At the ML-r2SCAN+rVV10 level, 1L-SnSe₂ supported on VS₂ shows a rigid work of separation of 0.3 J/m2.

According to ML-r2SCAN, Ga₃In₂N₅ [P2₁] has a hole eff. mass of 1.3 m_0.